These calculated values have been blurred a little, so none is exact.

Next is the junction between In0.8125Al0.1875As0.5P0.5 and InAs1−xPx (x = 0.4375), strained to InP (001), where approximate HSE06 + SOC puts the valence band discontinuity ΔE_v (positive if higher in In0.8125Al0.1875As0.5P0.5) at -0.41 eV.
The valence band discontinuity ΔE_v (positive if higher in Hg0.1875Zn0.8125Se) obtained with approximate HSE06 + SOC for the junction between HgxZn1−xSe (x = 0.1875) and MgS1−xSex (x = 0.5625), strained to InP (001) is 1.3 eV.
If you need the valence band discontinuity ΔE_v (positive if higher in InAs0.5625Sb0.4375) for InAs0.5625Sb0.4375/AlSb on InAs0.75Sb0.25(001) (remark: a layer has next to no gap), approximate HSE06 + SOC gives 0.1 eV.
The valence band discontinuity ΔE_v (positive if higher in In0.9375Ga0.0625As0.6875Sb0.3125) obtained with approximate HSE06 + SOC for the junction between In0.9375Ga0.0625As0.6875Sb0.3125 and InxAl1−xSb (x = 0.125), strained to InAs0.5625Sb0.4375 (001) (remark: a layer has next to no gap) is about 0.07 eV.
As for the junction between InxGa1−xN (x = 0.0625) and In0.1875Al0.4375Ga0.375N, strained to GaN (10−10) (remark: this method failed a lab check: barrier for holes), the valence band discontinuity ΔE_v (positive if higher in In0.0625Ga0.9375N) with approximate HSE06 + SOC comes out at 0.2 eV.
The valence band discontinuity ΔE_v (positive if higher in GaSb) for the junction between GaSb and InxAl1−xSb (x = 0.0625), strained to GaSb (001), according to approximate HSE06 + SOC, is 0.34 eV.
System: GaAs0.1875Sb0.8125/In0.8125Al0.1875As on InAs0.875P0.125(001); functional: approximate HSE06 + SOC; valence band discontinuity ΔE_v (positive if higher in GaAs0.1875Sb0.8125): 0.7 eV.
The valence band discontinuity ΔE_v (positive if higher in In0.3125Ga0.6875Sb) for the junction between InxGa1−xSb (x = 0.3125) and In0.5Al0.5As0.875Sb0.125, strained to GaSb (110), according to approximate HSE06 + SOC, is 0.61 eV.
If approximate HSE06 + SOC is used for In0.125Al0.875As0.625Sb0.375/In0.4375Al0.5625As on InP(001), the resulting valence band discontinuity ΔE_v (positive if higher in In0.125Al0.875As0.625Sb0.375) is about 0.23 eV.
With the approximate HSE06 + SOC functional, the valence band discontinuity ΔE_v (positive if higher in AlAs0.25Sb0.75) for AlAs0.25Sb0.75/GaAs0.4375Sb0.5625 on GaSb(001) works out to about -0.47 eV.
